Estimated by a model fitted to DFT

At the ML-predicted r²SCAN+rVV10 level, hexagonal YGa₂ (11-20) on a fcc Al (111) substrate shows an interfacial work of separation of 1.99 J/m^2.
According to ML-predicted r²SCAN+rVV10, tetragonal Ti₅Te₄ (110) on a hexagonal SrAg₅ (10-10) substrate has an interfacial work of separation of 1.02 J/m^2.
According to ML-predicted r²SCAN+rVV10, trigonal NiTe₂ (0001) on a CrB-type NiB (010) substrate has an interfacial work of separation of 1.27 J/m^2.
According to ML-predicted r²SCAN+rVV10, hcp Tl (10-10) on an α-ThSiO₄ (110) substrate (remark: this method failed a lab check: work of separation) has an interfacial work of separation of 0.49 J/m^2.
According to ML-predicted r²SCAN+rVV10, cubic YSb (100) on a trigonal NiTe₂ (0001) substrate has an interfacial work of separation of 0.61 J/m^2.
At the ML-predicted r²SCAN+rVV10 level, tetragonal Sr₂Nb₅O₉ (001) on a cubic LuMg (100) substrate shows an interfacial work of separation of 2.42 J/m^2.
At the ML-predicted r²SCAN+rVV10 level, cubic CoSi₂ (111) on a delafossite PtCoO₂ (0001) substrate shows an interfacial work of separation of 5.58 J/m^2.
According to ML-predicted r²SCAN+rVV10, TaN (10-10) [P-62m] on a rhombohedral Ba₃As₂O₈ (0001) substrate (remark: this method failed a lab check: work of separation) has an interfacial work of separation of 2.08 J/m^2.
At the ML-predicted r²SCAN+rVV10 level, trigonal BaMg₂Bi₂ (0001) on an orthorhombic Ag₂BaSnS₄ (100) substrate shows an interfacial work of separation of 0.51 J/m^2.
At the ML-predicted r²SCAN+rVV10 level, fcc Al (111) on a cubic CuI (111)A substrate (remark: this method failed a lab check: work of separation) shows an interfacial work of separation of 0.81 J/m^2.
According to ML-predicted r²SCAN+rVV10, cubic CoAl (110) on a monoclinic Pt₃Si (10-1) substrate has an interfacial work of separation of 3.73 J/m^2.
At the ML-predicted r²SCAN+rVV10 level, tetragonal Nb₅Se₄ (100) on a tetragonal CuInS₂ (110) substrate (remark: this method failed a lab check: work of separation) shows an interfacial work of separation of 0.37 J/m^2.
According to ML-predicted r²SCAN+rVV10, B2 TbMg (110) on a WC-type MoP (0001) substrate has an interfacial work of separation of 3.47 J/m^2.
At the ML-predicted r²SCAN+rVV10 level, Cmcm CrB(010) on P212121 KAs(001) (remark: this method failed a lab check: work of separation) shows an interfacial work of separation of 0.81 J/m^2.
At the ML-predicted r²SCAN+rVV10 level, fcc Ag (110) on a bcc W (110) substrate shows an interfacial work of separation of 2.85 J/m^2.
According to ML-predicted r²SCAN+rVV10, Fd-3m PrMg2(111) on P42/mnm RuO2(101) has an interfacial work of separation of 4.84 J/m^2.
According to ML-predicted r²SCAN+rVV10, cubic YP (100) on a tetragonal AgAuF₄ (110) substrate (remark: this method failed a lab check: work of separation) has an interfacial work of separation of 1.57 J/m^2.
According to ML-predicted r²SCAN+rVV10, fcc Ni (110) on a tetragonal CdGeAs₂ (101) substrate (remark: this method failed a lab check: work of separation) has an interfacial work of separation of 2.74 J/m^2.
At the ML-predicted r²SCAN+rVV10 level, L12 NbRh₃ (100) on a C15 YPt₂ (111) substrate shows an interfacial work of separation of 4.31 J/m^2.
At the ML-predicted r²SCAN+rVV10 level, tetragonal Nb₅Si₃ (100) on a bcc Li (100) substrate shows an interfacial work of separation of 2.12 J/m^2.
At the ML-predicted r²SCAN+rVV10 level, orthorhombic LaFeO₃ (100) on a cubic ScF₃ (110) substrate shows an interfacial work of separation of 1.77 J/m^2.
According to ML-predicted r²SCAN+rVV10, P42/mmc PtS(101) on Pm-3m BaZrO3(110) has an interfacial work of separation of 0.97 J/m^2.
According to ML-predicted r²SCAN+rVV10, trigonal ZrTe₂ (0001) on a TiO₂ (101) [I4₁/amd] substrate (remark: this method failed a lab check: work of separation) has an interfacial work of separation of 0.3 J/m^2.
At the ML-predicted r²SCAN+rVV10 level, tetragonal TiGa₃ (001) on a tetragonal CuAl₂ (101) substrate shows an interfacial work of separation of 2.65 J/m^2.
At the ML-predicted r²SCAN+rVV10 level, monoclinic Nb₆C₅ (021) on a bcc V (100) substrate shows an interfacial work of separation of 4.31 J/m^2.
At the ML-predicted r²SCAN+rVV10 level, cubic LaH₂ (111) on a hexagonal Nb₃Se₄ (11-20) substrate shows an interfacial work of separation of 1.18 J/m^2.
According to ML-predicted r²SCAN+rVV10, cubic Mg₂Ge (111) on a trigonal SnSe₂ (0001) substrate has an interfacial work of separation of 0.72 J/m^2.
At the ML-predicted r²SCAN+rVV10 level, Al₃Sc (111) in contact with HfO₂ (101) (tetragonal zirconia type) (remark: this method failed a lab check: a work of adhesion's change between two substrates) shows an interfacial work of separation of 1.3 J/m^2.
According to ML-predicted r²SCAN+rVV10, Mg (0001) in contact with B-terminated aluminium diboride-type AlB₂ (0001) (remark: this method has passed no lab check, and failed one on pairs that react) has an interfacial work of separation of 2.87 J/m^2.
According to ML-predicted r²SCAN+rVV10, Be (0001) in contact with monoclinic tungsten trioxide-type WO₃ (001) (remark: this method failed a lab check: a work of adhesion's change between two substrates) has an interfacial work of separation of 1.53 J/m^2.
At the ML-predicted r²SCAN+rVV10 level, orthorhombic Sr₂Nb₂O₇ (010) on a cubic CaSe (100) substrate shows an interfacial work of separation of 0.51 J/m^2.
According to ML-predicted r²SCAN+rVV10, L10 MnPt (110) on a tetragonal Hf₂Ge (101) substrate has an interfacial work of separation of 3.47 J/m^2.